Task: estimate the ML-r²SCAN result for Zr6SiSn2Sb3Rh6 in P3m1.
Answer: volume-normalized absorption cross section of a small nanosphere in water (400–700 nm) 7.65 μm²/μm³

Q: What does ML-r2SCAN+U give for the titanium nickel tungsten oxide Ti3Ni2W2O14 in Fdd2?
A: The fractional change in magnetic moment per fractional change in volume is 0.06.

Q: What does ML-r2SCAN shifted to the HSE06 gap give for RbZrCd3CuTe6 in P21/m?
A: The threshold energy for direct absorption of 10 per micrometer is 2.04 eV.

Task: estimate the ML-r2SCAN+U result for Ca4NiO5 in C2/m.
Answer: estimated direct band gap 3.77 eV